{"compound": "Ca₂LaAl₄Ga₂Pd₅", "space_group": "Imm2", "method": "ML-DFT (r2SCAN)", "B0 [GPa]": 89}
{"compound": "non-crystalline scandium zirconium strontium oxide (Sc₀.₅₄Zr₀.₂₆Sr₀.₂O₁.₅₃)", "method": "ML-r2SCAN+rVV10", "remark": "a learned potential made the glass", "energy of formation ΔEf [eV atom⁻¹]": -3.65}
{"compound": "GeAsTe₃", "space_group": "R3̄", "system": "germanium vacancy (VGe), optimal growth conditions for forming the defect", "method": "ML-r2SCAN+rVV10 with HSE06 band edges", "remark": "further charges may be stable", "ΔHf (EF = E_VBM + Eg/2) [eV]": 0.42}
{"compound": "LiY2TlO", "space_group": "P4/mmm", "system": "(100) surface", "method": "ML-DFT (r2SCAN)", "γ_surf [J/m2]": 1.20}
{"compound": "Na₃VO₄", "space_group": "I4̄2m", "method": "ML-r2SCAN+rVV10", "formation energy [eV atom⁻¹]": -2.35}
{"compound": "Ca10Mg3Sc3Fe2", "space_group": "R-3m", "method": "ML-DFT (r2SCAN)", "plasma frequency ωp [eV]": 1.96}
{"compound": "(010) Tl₂Mn(SF₄)₂·6H₂O surface", "space_group": "P2₁/c", "system": "from the bulk band edges", "method": "ML-hybrid DFT (HSE06)", "valence band maximum below the vacuum level [eV]": 6.39}
{"compound": "(100) Ba₂RuO₆ surface", "space_group": "P1̄", "method": "ML-DFT (r2SCAN)", "valence band maximum below the vacuum level [eV]": 5.53}
{"compound": "Cd₂SeTe (001)–PtZn interface", "method": "ML-DFT (r2SCAN)", "interface energy per unit area [J/m2]": 0.93}
{"compound": "Cr₂FeNi", "space_group": "P321", "method": "ML-DFT (r2SCAN)", "plasma frequency ωp [eV]": 2.34}
{"compound": "non-crystalline tantalum zirconium bismuth oxide (Ta₀.₅₃Zr₀.₄Bi₀.₀₇O₂.₂₃)", "method": "ML-DFT (r2SCAN)", "remark": "a learned potential made the glass", "static relative permittivity εr": 21.3}
{"compound": "Sc₃CrS₆", "space_group": "Pnnm", "system": "temperature: 300 K", "method": "ML-DFT (r2SCAN)", "lattice contribution to thermal conductivity in the isotopically pure limit [W/mK]": 3.6}
{"compound": "In", "space_group": "R3̄m", "system": "dilute Y impurity", "method": "ML-r2SCAN+rVV10", "solution energy referenced to the solute's elemental chemical potential [eV]": -1.05}
{"compound": "GdGa₆I₃F₄", "space_group": "C2/c", "method": "ML-r2SCAN+rVV10", "electron band mass [m_e]": 0.65}
{"compound": "(010) KAgCdS₂ surface", "space_group": "P2/c", "method": "ML-r2SCAN+rVV10", "γ_surf [J/m2]": 0.42}
{"compound": "Ba2La4Mg3AgAu2", "space_group": "Cmcm", "method": "ML-DFT (r2SCAN)", "B0 [GPa]": 32.0}
{"compound": "non-crystalline silicon magnesium oxide (Si₀.₈₆Mg₀.₁₄O₁.₈₆)", "method": "ML-hybrid DFT (HSE06)", "remark": "a learned potential made the glass", "predicted bandgap energy with band tails included [eV]": 5.79}
{"compound": "V₂₄AgBi₆Pd", "space_group": "P4/nmm", "method": "ML-DFT (r2SCAN)", "formation energy [eV atom⁻¹]": -0.02}
{"compound": "Hg₃Te₂F₂", "space_group": "I2₁3", "method": "ML-hybrid DFT (HSE06)", "predicted band gap Eg [eV]": 2.43}
{"compound": "BaSr₃La₃Te₄Au₃Se₇", "space_group": "Cmcm", "method": "ML-r2SCAN+rVV10", "valence-band hole effective mass [m_e]": 0.71}
{"compound": "non-crystalline germanium tantalum oxide (Ge₀.₅₉Ta₀.₄₁O₂.₂₀₅)", "method": "ML-r2SCAN+rVV10", "remark": "a learned potential made the glass", "energy of formation ΔEf [eV atom⁻¹]": -2.30}
{"compound": "amorphous Y92Al8 oxynitride with 26% N", "method": "ML-r2SCAN with HSE06's shift", "remark": "a learned potential made the glass; this method failed a lab check", "predicted optical band gap (Tauc) [eV]": 3.39}
{"compound": "Ra₃SiO₅", "space_group": "I4/mcm", "method": "ML-r2SCAN, quasi-harmonic to first order", "αV/3 at 300 K (r2SCAN) [ppm/°C]": 15.1}
{"compound": "cubic CdTe (111)B/orthorhombic Ag₅SbS₄ (010)", "method": "ML-r2SCAN+rVV10", "remark": "this method failed a lab check", "interface separation energy [J/m2]": 0.52}
{"compound": "(001) RbYHgO₃ surface", "space_group": "C2/c", "system": "from the bulk band edges", "method": "ML-DFT (r2SCAN)", "valence band maximum below the vacuum level [eV]": 4.03}
{"compound": "monolayer h-BN on Ru(0001)", "method": "ML-r2SCAN+rVV10 with HSE06 band edges", "remark": "this method failed a lab check", "n-type SBH [eV]": 2.88}
{"compound": "TmMoS₄F", "space_group": "C2/m", "system": "sulfur-on-fluorine antisite defect (SF)", "method": "ML-r2SCAN with HSE06 band edges", "remark": "further charges may be stable; 4f levels left out", "trap level Et − Ev (1+/0) [eV]": 1.13}
{"compound": "non-crystalline ITZO (Zn:Sn:In = 58:30:12)", "method": "ML-r2SCAN+rVV10", "remark": "a learned potential made the glass", "material density [g/cm^3]": 6.20}
{"compound": "SrGa₂TiO₆", "space_group": "C2/c", "system": "gallium self-interstitial (Gaᵢ), optimal growth conditions for forming the defect", "method": "ML-r2SCAN with HSE06 band edges", "remark": "further charges may be stable", "ΔHf (EF = E_VBM + Eg/2) [eV]": 0.26}
{"compound": "(010) MgSnTe₂ surface", "space_group": "Cmcm", "method": "ML-r2SCAN+rVV10", "valence band maximum below the vacuum level [eV]": 4.69}
{"compound": "GeLuF₅", "space_group": "Cc", "method": "ML-DFT (r2SCAN)", "B0 [GPa]": 26.6}
{"compound": "AgCd/a-ZrO₂ gate stack", "method": "ML-DFT (r2SCAN)", "remark": "a learned potential made the glass; this method failed a lab check", "effective work function [eV]": 3.93}